Output of a DFT surrogate for real and hypothetical materials (not simulated directly)

With ML-r²SCAN+rVV10 with HSE06 band edges, we obtain for P6_3cm YInO3(10-10) covered by Fm-3m Al(110) (remark: this method failed a lab check) an electron barrier of 0.06 eV.

With ML-r²SCAN+rVV10 with HSE06 band edges, we obtain for P-3m1 La2O3(01-11) covered by I4/mmm La2BiO2(101) (remark: this method failed a lab check) an electron barrier of 1.70 eV.

With ML-r²SCAN+rVV10 with HSE06 band edges, we obtain for P2_1/c La2SiO5(10-1) covered by I4/mmm TiAl3(112) (remark: this method failed a lab check) an electron barrier of 2.10 eV.

Calculations on Fm-3m Cu(110) on Fm-3m Na2Te(110) with ML-r²SCAN+rVV10 with HSE06 band edges (remark: this method failed a lab check) yield an electron barrier of 0.63 eV.

Calculations on Amm2 BaTiO3(100) covered by Pm-3m RuAl(100) with ML-r²SCAN+rVV10 with HSE06 band edges (remark: this method failed a lab check) yield an electron barrier of 0.68 eV.

With ML-r²SCAN+rVV10 with HSE06 band edges, we obtain for P3_121 GaAsO4(0001) covered by P6/mmm AlB2(0001) (remark: this method failed a lab check) an electron barrier of 0.43 eV.

With ML-r²SCAN+rVV10 with HSE06 band edges, we obtain for Pm-3m SmRh(110) on Fm-3m MgO(100) (remark: this method failed a lab check; 4f levels left out) an electron barrier of 2.48 eV.

Calculations on I4_1/amd ScVO4(110) covered by Pnma PtGe(101) with ML-r²SCAN+rVV10 with HSE06 band edges (remark: this method failed a lab check) yield an electron barrier of 0.39 eV.

Calculations on P63/mmc Ti2AlN(0001) on F-43m ZnS(111)B, fit 3 with ML-r²SCAN+rVV10 with HSE06 band edges (remark: this method failed a lab check) yield an electron barrier of 1.18 eV.

With ML-r²SCAN+rVV10 with HSE06 band edges, we obtain for Ibam Ti6Ge5(010) on F-43m ZnTe(110) (remark: this method failed a lab check) an electron barrier of 0.90 eV.

With ML-r²SCAN+rVV10 with HSE06 band edges, we obtain for Pnma TiSi(001) on Pnma LaYO3(110) (remark: this method failed a lab check) an electron barrier of 2.60 eV.

Calculations on Pa-3 RuS2(100) covered by Fm-3m Ag(100) with ML-r²SCAN+rVV10 with HSE06 band edges (remark: this method failed a lab check) yield an electron barrier of 0.22 eV.

With ML-r²SCAN+rVV10 with HSE06 band edges, we obtain for I41md TaAs(001) on R-3m LaSb5O12(10-14) (remark: this method failed a lab check) an electron barrier of 1.11 eV.

Calculations on P-3m1 BaMg2P2(10-11) covered by I4/mmm Pt2Si(101), coincidence cell 4 with ML-r²SCAN+rVV10 with HSE06 band edges (remark: this method failed a lab check) yield an electron barrier of 0.64 eV.

Calculations on P4/mbm KAlF4(102) covered by Fd-3m LaRh2(111) with ML-r²SCAN+rVV10 with HSE06 band edges (remark: this method failed a lab check) yield an electron barrier of 2.02 eV.

Calculations on Fm-3m TiN(100) on P42/mnm FeGa3(101) with ML-r²SCAN+rVV10 with HSE06 band edges (remark: this method failed a lab check) yield an electron barrier of 0.36 eV.

Calculations on Im-3m Fe(110) on I-42d CuInSe2(101) with ML-r²SCAN+rVV10 with HSE06 band edges (remark: this method failed a lab check) yield an electron barrier of 0.02 eV.

Calculations on P63/mmc Re(10-11) on Pnma Ca3SiO(110) with ML-r²SCAN+rVV10 with HSE06 band edges (remark: this method failed a lab check) yield an electron barrier of 0.66 eV.

Calculations on F-43m AlSb(110) covered by R-3m Sb(0001) with ML-r²SCAN+rVV10 with HSE06 band edges (remark: this method failed a lab check) yield an electron barrier of 1.00 eV.

Calculations on R3m InSe(0001) covered by Ccce AuSn4(001) with ML-r²SCAN+rVV10 with HSE06 band edges (remark: this method failed a lab check) yield an electron barrier of -0.16 eV.

With ML-r²SCAN+rVV10 with HSE06 band edges, we obtain for P4_2/mnm SnO2(101) covered by Fm-3m Al(100), coincidence cell 3 (remark: this method failed a lab check) an electron barrier of -0.38 eV.

With ML-r²SCAN+rVV10 with HSE06 band edges, we obtain for P6_3mc AlN(0001)A covered by P6_3/mmc Dy(10-10) (remark: this method failed a lab check; 4f levels left out) an electron barrier of 2.74 eV.

With ML-r²SCAN+rVV10 with HSE06 band edges, we obtain for Cmc2_1 Cs2S3(110) covered by P6_3/mmc ScTe(10-10) (remark: this method failed a lab check) an electron barrier of 1.19 eV.

With ML-r²SCAN+rVV10 with HSE06 band edges, we obtain for Pnma Nb2C(100) on R-3c AlF3(0001) (remark: this method failed a lab check) an electron barrier of 2.81 eV.